Estimated by a model fitted to DFT

We ran ML-DFT-HSE06 on the complex formed by aluminum replacing hafnium and sodium replacing hafnium in baddeleyite-type hafnium dioxide and found that its Eb ((Al_{Hf}–Na_{Hf})¹⁻ from Al_{Hf}¹⁻ + Na_{Hf}⁰, energy cost of separating the pair) is 1.35 eV.
When the complex formed by nitrogen replacing oxygen and an interstitial potassium atom in sapphire (aluminium oxide) is calculated with ML-DFT-HSE06, the Eb ((N_{O}–Kᵢ)⁴⁺ from N_{O}³⁺ + Kᵢ¹⁺, energy cost of separating the pair) is -0.84 eV.